# Estimates from a network trained on simulations for known or invented materials

When NbBeHf6GdSi2O21 [P1, triclinic] is calculated with ML-DFT-r2SCAN, the optical permittivity ε_opt is 4.28.
We ran ML-HSE06, on the structure from r2SCAN+rVV10 on Mn3Cd2O8 [C2/m, monoclinic] and found that its optical permittivity ε_opt is 5.69.